Machine-learning estimates for possibly hypothetical materials (not first-principles results).

* Yb2Mg (P63/mmc): ML-r2SCAN modulus of rigidity 15.5 GPa
* NaTlTa2O7 (Imma): ML-r²SCAN+rVV10 modulus of rigidity 90 GPa
* Ru12As5 (P4/mmm): ML-r²SCAN+rVV10 modulus of rigidity 104 GPa
* BaSn5As6Se17S (Pc): ML-r²SCAN+rVV10 modulus of rigidity 13.1 GPa
* Tb8Dy8Zn7In (C2/m): ML-r2SCAN modulus of rigidity 31.0 GPa
* orthorhombic CoLa₂S (Cmcm): ML-r²SCAN+rVV10 modulus of rigidity 31.1 GPa
* rhombohedral B₂Cs₂O₆Zr (R3̄m): ML-r2SCAN modulus of rigidity 33.6 GPa
* rhombohedral BiIn₃Te₆ (R3̄m): ML-r2SCAN modulus of rigidity 10.7 GPa